# Neural-network predictions

Compound	Symmetry	System	Method	Remark	Result
Sn2TiO5	P21/c	-	ML-HSE06	-	predicted VBM–CBM gap 2.67 eV
FeSbSiO6	#149	temperature: 300	ML-r2SCAN	-	κ_L (avg., isotopically pure, 300 K, r2SCAN-BTE) 17.9 W/(m K)
SrCu2In	#139	-	ML-r2SCAN	-	modulus of rigidity 19.7 GPa
MgHfVC3	R3m	-	ML-r2SCAN	-	E_form -0.30 eV per atom
Ni(111) contact to 1L-SnS	-	-	ML-r2SCAN+rVV10 with HSE06 band edges	this method failed a lab check	electron injection barrier 0.77 eV
Sc3CuAl3P2	#189	-	ML-r2SCAN	-	electron-phonon resistivity at 300 K 39.4 μΩ·cm
a-Al-Ta-Y-Ti-O (cation ratio Al:Ta:Y:Ti = 62:15:13:10)	-	-	ML-r2SCAN	a learned potential made the glass	dielectric constant κ (static) 13.1
KGdAc2O4I2	#123	-	ML-r2SCAN+rVV10	-	m_h* 1.39 m_0
Ba3Nb3Si6Ni2Pd	Cmmm	-	ML-r2SCAN	-	modulus of rigidity 44.9 GPa
Fe5Al3B2	P4/mbm	-	ML-r2SCAN	-	plasma frequency ω_p 2.26 eV
Hf3PbC	#63	(011) facet	ML-r2SCAN+rVV10	-	workfunction 3.82 eV
Ga15CrSe16S8	#8	-	ML-r2SCAN+rVV10	-	predicted VBM–CBM gap 1.04 eV